Formula; Space group; Case; Theory; Remark; (0/-) defect level above the top of the valence band [eV]
orthorhombic Ba(OH)I (barium hydroxide iodide); #62; N dopant on an O site; ML-DD-RSH-CAM; further charges may be stable; 3.83
orthorhombic TbRbSe2; #36; C dopant on a Se site; ML-r²SCAN+rVV10 with HSE06 band edges; "further charges may be stable; 4f levels left out"; 1.28
tetragonal GaCd2CuTe4; #121; vacant Cu site; ML-r²SCAN with HSE06 band edges; further charges may be stable; 0.03
monoclinic Mg6SeS5; #12; Li dopant on a Mg site; ML-r²SCAN with HSE06 band edges; further charges may be stable; 0.38
trigonal PtCdTeO6; #163; vacant Pt site; ML-hybrid DFT (HSE06); further charges may be stable; 1.72
hexagonal ordered W0.5Mo0.5S2; #187; vanadium dopant on a W site; ML-r²SCAN+rVV10 with HSE06 band edges; further charges may be stable; 0.12
monoclinic ordered SiSe0.0625S1.9375; #5; Al dopant on a Si site; ML-r²SCAN with HSE06 band edges; further charges may be stable; 1.03
monoclinic Ba2GeO4 (barium orthogermanate); #14; Zn dopant on a Ge site; ML-hybrid DFT (HSE06); further charges may be stable; 1.53